Machine-learning estimates, not calculations

With ML-predicted HSE06, we obtain for Co at an interstitial site immediately neighbouring a single W atom replacing Hf in monoclinic HfO2 (remark: shallow levels aren't counted) a (0/-1) level measured from the valence band maximum of 4.53 eV.
With surrogate HSE06, we obtain for a nearest-neighbor pair of a Mo_C substitution and Be at a Si site in 4H-SiC an association energy for Be_Si(-1) + Mo_C(+2) → Be_Si–Mo_C(+1) of 2.86 eV.
With surrogate HSE06, we obtain for a N_i interstitial beside a Pd atom occupying a Ge site in diamond-cubic Ge a charge-conserving binding energy for Pd_Ge(-1) + N_i(0) → Pd_Ge–N_i(-1) of 1.26 eV.
Calculations on the first-neighbour pair formed by the Mg-on-B substitution and a single Hf atom replacing B in bulk hexagonal BN with ML-HSE06 (remark: shallow levels aren't counted) yield a E(+1/0) − E_VBM of 1.39 eV.
With estimated HSE06, we obtain for Cd on Si's site next to interstitial vanadium (V, which isn't a vacancy) in diamond cubic Si in Fd-3m a binding energy Eb (EF = Ev + Eg/2, positive = bound) of 1.74 eV.
Calculations on As on C's site next to interstitial vanadium (V, which isn't a vacancy) in C in Fd-3m with ML-estimated HSE06 hybrid DFT yield a binding energy of the complex (energy cost of separating the pair) for (As_{C}–vanadiumᵢ) (q = +1) from As_{C} (q = +1) + vanadiumᵢ (q = 0) of 1.26 eV.
Calculations on Lu on Al's site next to Mg on Al's site in θ-Al2O3 with ML-predicted HSE06 yield a binding energy for Lu_Al(0) + Mg_Al(-1) → Lu_Al–Mg_Al(-1) of 0.05 eV.